Surrogate-model predictions

Task: estimate the ML-r²SCAN+rVV10 result for P6/mmm LaCu2 (0001) on Pnma Ir3Si4 (100).
Answer: work of separation 3.17 J/m²

Task: estimate the ML-r²SCAN+rVV10 result for R3c BiAlO3 (11-20) on F-43m CdSe (110).
Answer: work of separation 0.79 J/m²

Task: estimate the ML-r²SCAN+rVV10 result for Im-3m W(100) on Pnnm OsAs2(101) (remark: this method failed a lab check: work of separation).
Answer: work of separation 4.45 J/m²

Task: estimate the ML-r²SCAN+rVV10 result for P-3m1 Sc2C (0001) on Pnma SrNbO3 (010).
Answer: work of separation 2.22 J/m²

Task: estimate the ML-r²SCAN+rVV10 result for P6_3/m Nb3Se4 (10-10) on P4/mmm TiAl (101).
Answer: work of separation 1.9 J/m²

Task: estimate the ML-r²SCAN+rVV10 result for P4_2/mnm Ti2N (210) on I4/mmm HfH2 (101).
Answer: work of separation 2.82 J/m²

Task: estimate the ML-r²SCAN+rVV10 result for the orthorhombic perovskite-structured CaTiO3 (100)/Rh (111) interface (remark: this method failed a lab check: a work of adhesion's change between two substrates).
Answer: work of separation 1.16 J/m²

Q: What does ML-r²SCAN+rVV10 give for Fm-3m La (111) on I-42d MgGeP2 (110) (remark: this method failed a lab check: work of separation)?
A: The work of separation is 2.44 J/m².

Q: What does ML-r²SCAN+rVV10 give for I4/m Hf5Te4(110) on Pm-3n Nb3Sn(100)?
A: The work of separation is 1.86 J/m².

Task: estimate the ML-r²SCAN+rVV10 result for P6_3/mmc Co (10-10) on R-3m AgScO2 (01-12) (remark: this method failed a lab check: work of separation).
Answer: work of separation 1.52 J/m²

Task: estimate the ML-r²SCAN+rVV10 result for I4/mmm MoSi2(110) on Pm-3m PrHg(100).
Answer: work of separation 2.88 J/m²

Task: estimate the ML-r²SCAN+rVV10 result for P63/mmc Ta4AlC3(0001) on P63/mmc Hf2S(10-10).
Answer: work of separation 3.32 J/m²